formula, symmetry, case, method, remark, ε(0/-) − Ev [eV]
triclinic InPSe2S2, P1, Se_S defect, ML-HSE, further charges may be stable, 2.5
In3GaO6, R-3, Mg on In's site, ML-r2SCAN with HSE06 band edges, further charges may be stable, 1.0
AgAlP2Se6, P-31c, Al vacancy, ML-r2SCAN+rVV10 with HSE06 band edges, further charges may be stable, 0.4
orthorhombic Cd4Te3S, Pmn21, N_S defect, ML-r2SCAN+rVV10 with HSE06 band edges, further charges may be stable, 0.1
tetragonal Cu2WS4, I-42m, Se_S defect, ML-r2SCAN+rVV10 with HSE06 band edges, further charges may be stable, 2.7
BaTiSiO5, C2/c, Ti vacancy, ML-r2SCAN with HSE06 band edges, further charges may be stable, 1.7
NaCuAl2Te4, I-4, V on Na's site, ML-r2SCAN with HSE06 band edges, further charges may be stable, 2.2
monoclinic Ag2Ga2SeS3, C2, N_S defect, ML-HSE, further charges may be stable, 0.5
monoclinic SrTe2F10, C2/c, F_i defect, ML-DD-RSH-CAM, further charges may be stable, 4.1
orthorhombic SrBiO2Br, Cmcm, C_O defect, ML-HSE, further charges may be stable, 2.6
monoclinic Ba2GeO4, P21/c, K_Ba defect, ML-DD-RSH-CAM, further charges may be stable, 2.2
Hf2GeSiO8, C2/m, Br on O's site, ML-HSE, further charges may be stable, 4.8